Surrogate-model predictions

[estimated r2SCAN+rVV10] Fm-3m ZrN(100) on P6/mmm YB2(11-20): separation work = 2 J m⁻²
[estimated r2SCAN+rVV10] film of Co₂MnAl(100) [Fm3̄m] on CoCr₂O₄(100) [Fd3̄m] (remark: this method failed a lab check: work of separation): separation work = 3.1 J m⁻²
[estimated r2SCAN+rVV10] Cmcm Sr2Ta2O7(010) on Pnma YScO3(001): separation work = 1.4 J m⁻²
[estimated r2SCAN+rVV10] film of Ru₅Si₃(100) [Pbam] on ScAl₃(100) [Pm3̄m]: separation work = 4.3 J m⁻²
[estimated r2SCAN+rVV10] film of MgPSe₃(0001) [R3̄] on Cu₂CdGeTe₄(103) [I4̄2m]: separation work = 0.2 J m⁻²
[estimated r2SCAN+rVV10] Sc(0001) on Ca-ended CaSnO3(010) (orthorhombic perovskite structure) (remark: this method failed a lab check: a work of adhesion's change between two substrates): ideal work of separation (W_sep) = 1.9 J m⁻²
[estimated r2SCAN+rVV10] film of Zn(0001) [P6₃/mmc] on CdS(101̄0) [P6₃mc] (remark: this method failed a lab check: work of separation): separation work = 0.7 J m⁻²
[estimated r2SCAN+rVV10] P63/mmc AuSn(0001) on Fm-3m Cu(100): separation work = 2.6 J m⁻²
[estimated r2SCAN+rVV10] film of V₃Sb(111) [Pm3̄n] on Lu(0001) [P6₃/mmc]: separation work = 3.5 J m⁻²
[estimated r2SCAN+rVV10] film of TbHg(100) [Pm3̄m] on CaWO₄(001) [I4₁/a] (remark: this method failed a lab check: work of separation): separation work = 2.2 J m⁻²
[estimated r2SCAN+rVV10] Cmcm CaAg(010) on P-3m1 SrMg2Sb2(10-11) (remark: this method failed a lab check: work of separation): separation work = 0.9 J m⁻²
[estimated r2SCAN+rVV10] film of CaSe(100) [Fm3̄m] on MgSe₂(100) [Pa3̄]: separation work = 0.4 J m⁻²
[estimated r2SCAN+rVV10] Ag(111) on TaSi2(11−21) (C40 structure) (remark: this method has passed no lab check, and failed one on pairs that react): ideal work of separation (W_sep) = 2.2 J m⁻²
[estimated r2SCAN+rVV10] film of CaAg(010) [Cmcm] on Ag₃Sn(001) [Pmmn]: separation work = 1.8 J m⁻²
[estimated r2SCAN+rVV10] Be(0001) on Sc-ended ScB2(0001) (aluminium diboride structure) (remark: this method has passed no lab check, and failed one on pairs that react): ideal work of separation (W_sep) = 3.2 J m⁻²
[estimated r2SCAN+rVV10] film of Pd₅B₂(100) [C2/c] on MnAs(101̄0) [P6₃/mmc]: separation work = 2.1 J m⁻²
[estimated r2SCAN+rVV10] P-3m1 ZrSe2(0001) on P63/mmc WSe2(0001): separation work = 0.3 J m⁻²
[estimated r2SCAN+rVV10] film of Zr₃Te(110) [I4̄] on Ca₃WO₆(101̄) [P2₁/c] (remark: this method failed a lab check: work of separation): separation work = 2.5 J m⁻²
[estimated r2SCAN+rVV10] film of TiSi₂(010) [Cmcm] on GdAlO₃(100) [Pnma] (remark: this method failed a lab check: work of separation): separation work = 1.8 J m⁻²
[estimated r2SCAN+rVV10] film of RhTe(101̄0) [P6₃/mmc] on La(0001) [P6₃/mmc]: separation work = 2.7 J m⁻²
[estimated r2SCAN+rVV10] film of MoP(101̄1) [P6̄m2] on LaSb(100) [Fm3̄m]: separation work = 1.9 J m⁻²
[estimated r2SCAN+rVV10] film of Ti₅Se₄(110) [I4/m] on ThCl₄(101) [I4₁/amd] (remark: this method failed a lab check: work of separation): separation work = 0.6 J m⁻²
[estimated r2SCAN+rVV10] film of MgAu(111) [Pm3̄m] on Co₂MnGa(110) [Fm3̄m]: separation work = 2.4 J m⁻²
[estimated r2SCAN+rVV10] film of RuO₂(100) [P4₂/mnm] on YNiSb(110) [F4̄3m] (remark: this method failed a lab check: work of separation): separation work = 2.9 J m⁻²